Properties predicted by machine learning for real and hypothetical materials (not calculations).

Compound & Symmetry & Method & Result \\
\hline
rhombohedral K6OsO6 & #148 & ML-r²SCAN & largest spin moment within a sphere 0.79 μB \\
orthorhombic LuRhGe2 & #63 & ML-r²SCAN & highest plasma frequency 6.04 eV \\
Rb2Ag2TiTe4 & C222 & ML-r²SCAN+rVV10 shifted to the HSE06 gap & birefringence at 589 nm 0.172 \\
monoclinic Be2V2O7 & #15 & ML-r²SCAN+rVV10 & Young's modulus 124 GPa \\